Properties predicted by machine learning for real and hypothetical materials.

Compound  Functional  Remark  Static relative permittivity
amorphous In42Zn34Cr16Hf8 oxide  ML-r2SCAN meta-GGA  a learned potential made the glass  16
glassy ZnAlMgOx (Zn:Al:Mg = 67:18:15)  ML-r2SCAN meta-GGA  a learned potential made the glass  11
amorphous Al49Zr40Sc11 oxynitride with 17% N  ML-r2SCAN meta-GGA  a learned potential made the glass  17
glassy SiMgBOx (Si:Mg:B = 63:26:11)  ML-r2SCAN meta-GGA  a learned potential made the glass  5.2
amorphous Si88W12 oxynitride with 25% N  ML-r2SCAN meta-GGA  a learned potential made the glass  5.7
glassy Zr-Hf-La-O-N (cation ratio Zr:Hf:La = 45:34:21, N/(N+O) = 0.23)  ML-r2SCAN meta-GGA  a learned potential made the glass  25
amorphous W70Mg25Ca5 oxide  ML-r2SCAN meta-GGA  a learned potential made the glass  10
glassy GeAlOx (Ge:Al = 72:28)  ML-r2SCAN meta-GGA  a learned potential made the glass  6.7
glassy SrGeSiOx (Sr:Ge:Si = 70:22:8)  ML-r2SCAN meta-GGA  a learned potential made the glass  12
glassy Mg-La-Ti-O-N (cation ratio Mg:La:Ti = 38:33:29, N/(N+O) = 0.41)  ML-r2SCAN meta-GGA  a learned potential made the glass  22
glassy Si–Sb–Se (2 at.% Si, 56 at.% Sb and 42 at.% Se)  ML-r2SCAN meta-GGA  a learned potential made the glass  34
glassy GeGaZnOx (Ge:Ga:Zn = 36:33:31)  ML-r2SCAN meta-GGA  a learned potential made the glass  10
glassy LaZrNbGaOx (La:Zr:Nb:Ga = 49:26:20:5)  ML-r2SCAN meta-GGA  a learned potential made the glass  24
glassy Ni–Si–Te (32 at.% Ni, 47 at.% Si and 21 at.% Te)  ML-r2SCAN meta-GGA  a learned potential made the glass  15
amorphous Fe87Zr13 oxynitride with 31% N  ML-r2SCAN meta-GGA  a learned potential made the glass  19
amorphous In67Ag33 oxide  ML-r2SCAN meta-GGA  a learned potential made the glass  17